ML-r2SCAN+rVV10 predicts that a pair of Hg_Zn and Zn_Hg antisite defects in ZnHgS2 (space group R3m, No. 160) (charge: 0) has an energy to exchange two nearby atoms of -0.1 eV.
ML-r2SCAN gives Mg3CdO4 (space group Pmmm, No. 47) a mean electron mass of 0.3 electron masses.
ML-r2SCAN+rVV10 gives a tetragonal PtS(112)/cubic ZnS(110) stack (remark: this method failed a lab check) a work of separation of 0.9 J/m².
ML-r2SCAN with HSE06 band edges gives the β-Ga2O3(001)–Rh interface (remark: this method failed a lab check) an electron barrier of 1.2 eV.
ML-r2SCAN gives a film of crystalline RuN on a-HfSiO4 (remark: a learned potential made the glass; this method failed a lab check) an effective work function of 4.6 eV.
ML-r2SCAN gives the Ge(110)–AgZn interface an interface energy of 0.8 J/m².
ML-r2SCAN predicts that InFe3Sb4 (space group P-43m) has a mean linear thermal expansion at 300 K of 9 ppm/K.
ML-r2SCAN gives melt-quenched amorphous Zr10Nb10P80 (remark: a learned potential made the glass) a density of 4.2 g/cm³.
ML-r2SCAN gives ErMo2SbO9 (space group C2/c, No. 15) (temperature: 300) a mean lattice thermal conductivity with one isotope of each element at 300 K by the Boltzmann equation in r2SCAN of 1.3 W/(m K).
ML-r2SCAN gives the (10-13) facet of ScGaGe (space group P63/mmc, No. 194) a surface energy of 0.8 J/m².
ML-r2SCAN+rVV10 with HSE06 band edges predicts that Zn on Be's site in BeZnTe2 (space group Cm) (in the growth that favours it most) (remark: further charges may be stable) has a formation energy with Fermi level in mid gap of 0.0 eV.
ML-r2SCAN gives Ag2Ga2TeSe3 (space group C2, No. 5) an electronic permittivity by r2SCAN of 8.
ML-DD-r2SCANH gives MgSiSb2 (space group I-42d, No. 122) an estimated band gap of 1.4 eV.
ML-r2SCAN with HSE06's shift predicts that melt-quenched amorphous 38.8CaO-17.6Al2O3-28.2GeO2-15.3SiO2 (mol%) (remark: a learned potential made the glass; this method failed a lab check) has an estimated Tauc gap of 5.1 eV.
ML-r2SCAN+rVV10 with HSE06 band edges gives Na(110) on Si-ended La2SiO5(010) an electron barrier of 1.1 eV.
ML-r2SCAN+rVV10 predicts that a cubic YMg(110)/X1-La2SiO5(10-1) stack (remark: this method failed a lab check) has a work of separation of 1.3 J/m².